# Output of a DFT surrogate for real and hypothetical materials (not first-principles results)

We ran ML-r2SCAN+rVV10 on Na3Cr2PuS6 in P21, #4 and found that its isotropic average of the lattice thermal conductivity tensor at 300 K without isotopic disorder (phonon Boltzmann equation, r2SCAN meta-GGA) is 2.20 W m-1 K-1. We ran ML-r2SCAN+rVV10 on SrAl4Te7 in Pc, #7 (remark: without LO-TO splitting) and found that its highest optical phonon frequency at Γ is 370 1/cm. When a-(Ta2O5)0.343(SiO2)0.429(B2O3)0.086(SrO)0.143 is calculated with ML-r2SCAN with HSE06's shift (remark: a learned potential made the glass; this method failed a lab check), the estimated optical band gap Eg from the Tauc plot is 4.99 eV. When the (001) surface of Na3LiMg4Al2(PO4)6 in P-1 (from the bulk band edges) is calculated with ML-r2SCAN meta-GGA, the E_vac − E_VBM is 7.30 eV. When the (11-20) surface of (HXe)(CN) in R3m is calculated with ML-r2SCAN+rVV10, the E_vac − E_VBM is 6.11 eV. When N on O's site in SrGeTeO6 in P312 is calculated with ML-r2SCAN with HSE06 band edges (remark: further charges may be stable), the ε(0/-1) − Ev is 3.16 eV. We ran ML-r2SCAN+rVV10 on rhombohedral BaTiO3(11-20) on top of cubic BaZrO3(110) (remark: this method failed a lab check) and found that its work of separation (WoS) is 3.00 J/m². When the (114) surface of CdSnTe2 in I-42d is calculated with ML-r2SCAN+rVV10, the E_surf is 0.31 J/m². We ran ML-r2SCAN+rVV10 with HSE06 band edges on Ni on Mg's site in MgNi3S4 in R-3m (remark: further charges may be stable) and found that its ε(0/-1) − Ev is 1.39 eV. When a strontium dopant on a tin site in Rb2SnO3 (rubidium stannate) in Cmcm, #63 (growth conditions most conducive to defect formation) is calculated with ML-r2SCAN with HSE06 band edges (remark: further charges may be stable), the formation energy ΔEf with the Fermi level at the center of the bandgap is 2.24 eV. When the (001) surface of HfFe2P2 in I4/mmm is calculated with ML-r2SCAN meta-GGA, the E_surf is 1.67 J/m². When crystalline W3Cu on a HfSiO4 substrate is calculated with ML-r2SCAN meta-GGA (remark: a learned potential made the glass), the work of adhesion Wad for rigid separation is 1.83 J/m². When Rh2P on InAlAs2(001) is calculated with ML-r2SCAN with HSE06 band edges (remark: this method failed a lab check), the Schottky barrier Φn is 0.62 eV. We ran ML-r2SCAN meta-GGA on the (10-10) surface of Ag2MnTi2S6 in P-31m and found that its E_surf is 0.47 J/m². When MnYBS4 in Pnma, #62 is calculated with ML-r2SCAN meta-GGA, the effective mass of electrons is 1.15 m_0. When Zr2ScV2PSe5 in R-3, #148 is calculated with ML-r2SCAN meta-GGA, the free-carrier plasma frequency is 1.62 eV.